formula, space group, system, method, remark, result
amorphous In74Zn10Ga9Sn7 oxide, -, -, ML-r2SCAN+rVV10, a learned potential made the glass, energy of formation from the elements -1.78 eV per atom
a-Si0.6B0.32Ge0.08Ox, -, -, ML-r2SCAN+rVV10, a learned potential made the glass, energy of formation from the elements -2.74 eV per atom
film of MnCoSi on InGaP2 (001), -, -, ML-r2SCAN meta-GGA, -, interfacial energy σ 2.07 J m⁻²
Al3Ge3IrRu, "Pmma, #51", "Al–Ru antisite pair, charge: 0", ML-r2SCAN meta-GGA, -, formation energy of a pair of neighbouring anti-site defects 2.18 eV
K2NaIrF6, "P-3m1, #164", -, ML-r2SCAN+rVV10, -, hole effective mass m_p* 17.7 m₀
"a-Mo–B–P (15 at.% Mo, 73 at.% B and 12 at.% P)", -, -, ML-r2SCAN meta-GGA, a learned potential made the glass, mass density ρ_m 5.54 g/cm^3
C7H7BrN2O (0 1 -1) surface, "P-1, #2", from the bulk band edges, ML-HSE06 hybrid DFT, -, valence band maximum below the vacuum level 6.03 eV
CdSiO3, C2/c, -, ML-DD-r2SCANH, -, predicted band gap 6.07 eV